Estimated by a model fitted to DFT

formula; case; functional; result
wurtzite AlN; nearest-neighbour configuration of the Sn_Al substitutional defect and Fe occupying one Al site; ML-HSE06; binding energy (positive if they attract) (Fe_Al(-1) + Sn_Al(-1) → Fe_Al–Sn_Al(-2)) -0.11 eV
sphalerite (ZnS); interstitial Cr next to interstitial Li; ML-predicted HSE06; binding energy (positive if they attract) (between neutral defects) 0.96 eV